{"formula": "Be(0001) on WB(112) (α-MoB structure)", "xc": "ML-r2SCAN+rVV10", "remark": "this method failed a lab check", "work of separation [J m-2]": 3.35}
{"formula": "interface between Sn (100) and Ta2O5 (100)", "xc": "ML-r2SCAN+rVV10", "remark": "this method failed a lab check", "work of separation [J m-2]": 0.46}
{"formula": "CuZn(110) on TiC(001) (rock salt structure)", "xc": "ML-r2SCAN+rVV10", "remark": "this method failed a lab check", "work of separation [J m-2]": 2.17}
{"formula": "interface between Sn (100) and Nb2C (01−11)", "xc": "ML-r2SCAN+rVV10", "remark": "this method failed a lab check", "work of separation [J m-2]": 2.36}
{"formula": "interface between Cu3Au (111) and CaWO4 (001)", "xc": "ML-r2SCAN+rVV10", "remark": "this method failed a lab check", "work of separation [J m-2]": 0.49}
{"formula": "interface between Al (111) and B-terminated Ta2B (001)", "xc": "ML-r2SCAN+rVV10", "remark": "this method failed a lab check", "work of separation [J m-2]": 3.24}
{"formula": "interface between W (110) and Sr-terminated SrSnO3 (010)", "xc": "ML-r2SCAN+rVV10", "remark": "this method failed a lab check", "work of separation [J m-2]": 1.22}
{"formula": "interface between CuAu (101) and Sc-terminated ScB2 (0001)", "xc": "ML-r2SCAN+rVV10", "remark": "this method failed a lab check", "work of separation [J m-2]": 3.60}
{"formula": "interface between Pd (001) and BeO (11−20)", "xc": "ML-r2SCAN+rVV10", "remark": "this method failed a lab check", "work of separation [J m-2]": 0.91}
{"formula": "interface between Cr (110) and SrO (001)", "xc": "ML-r2SCAN+rVV10", "remark": "this method failed a lab check", "work of separation [J m-2]": 1.08}
{"formula": "interface between RuAl (110) and corundum-type Ga2O3 (0001)", "xc": "ML-r2SCAN+rVV10", "remark": "this method failed a lab check", "work of separation [J m-2]": 1.50}
{"formula": "interface between Cd (0001) and NbN (110)", "xc": "ML-r2SCAN+rVV10", "remark": "this method failed a lab check", "work of separation [J m-2]": 1.84}
{"formula": "Pt(001) on B-ended ScB2(0001) (aluminium diboride structure)", "xc": "ML-r2SCAN+rVV10", "remark": "this method failed a lab check", "work of separation [J m-2]": 5.20}
{"formula": "Sb(0001) on TaC(001) (rock salt structure)", "xc": "ML-r2SCAN+rVV10", "remark": "this method failed a lab check", "work of separation [J m-2]": 0.72}
{"formula": "interface between CuAu (101) and VSi2 (0001)", "xc": "ML-r2SCAN+rVV10", "remark": "this method failed a lab check", "work of separation [J m-2]": 2.75}
{"formula": "Hf(0001) on MoO2(100) (tugarinovite structure)", "xc": "ML-r2SCAN+rVV10", "remark": "this method failed a lab check", "work of separation [J m-2]": 3.84}
{"formula": "Al3Sc(111) on TiO2(101) (rutile structure)", "xc": "ML-r2SCAN+rVV10", "remark": "this method failed a lab check", "work of separation [J m-2]": 1.65}
{"formula": "interface between Ir (001) and B-terminated Ta2B (001)", "xc": "ML-r2SCAN+rVV10", "remark": "this method failed a lab check", "work of separation [J m-2]": 5.94}
{"formula": "interface between CuPd (110) and CaTiO3 (001)", "xc": "ML-r2SCAN+rVV10", "remark": "this method failed a lab check", "work of separation [J m-2]": 1.11}
{"formula": "W(110) on OsO2(110) (rutile structure)", "xc": "ML-r2SCAN+rVV10", "remark": "this method failed a lab check", "work of separation [J m-2]": 3.90}
{"formula": "NiAl(110) on TiO2(110) (brookite structure)", "xc": "ML-r2SCAN+rVV10", "remark": "this method failed a lab check", "work of separation [J m-2]": 0.95}
{"formula": "interface between Ru (0001) and Al-terminated Nb2AlC (0001)", "xc": "ML-r2SCAN+rVV10", "remark": "this method failed a lab check", "work of separation [J m-2]": 4.85}
{"formula": "Tl(0001) on MgSiN2(010) (β-NaFeO2 structure)", "xc": "ML-r2SCAN+rVV10", "remark": "this method failed a lab check", "work of separation [J m-2]": 0.67}
{"formula": "interface between Zr (0001) and Ta-terminated tungsten carbide-type TaN (0001)", "xc": "ML-r2SCAN+rVV10", "remark": "this method failed a lab check", "work of separation [J m-2]": 4.65}
{"formula": "interface between Pd (001) and SnO2 (110)", "xc": "ML-r2SCAN+rVV10", "remark": "this method failed a lab check", "work of separation [J m-2]": 1.70}
{"formula": "interface between Pt (111) and VB (111)", "xc": "ML-r2SCAN+rVV10", "remark": "this method failed a lab check", "work of separation [J m-2]": 4.81}
{"formula": "interface between Sb (0001) and PtSi (111)", "xc": "ML-r2SCAN+rVV10", "remark": "this method failed a lab check", "work of separation [J m-2]": 1.01}
{"formula": "interface between W (110) and BiOCl (001)", "xc": "ML-r2SCAN+rVV10", "remark": "this method failed a lab check", "work of separation [J m-2]": 0.66}
{"formula": "interface between Mg (0001) and N-terminated Ta2N (11−21)", "xc": "ML-r2SCAN+rVV10", "remark": "this method failed a lab check", "work of separation [J m-2]": 1.83}
{"formula": "AgMg(110) on TaN(10−11) (ε-TaN structure)", "xc": "ML-r2SCAN+rVV10", "remark": "this method failed a lab check", "work of separation [J m-2]": 2.11}
{"formula": "interface between Pt3Sn (111) and Ti-terminated Ti5Si3 (0001)", "xc": "ML-r2SCAN+rVV10", "remark": "this method failed a lab check", "work of separation [J m-2]": 4.05}
{"formula": "interface between W (110) and NbC (001)", "xc": "ML-r2SCAN+rVV10", "remark": "this method failed a lab check", "work of separation [J m-2]": 3.98}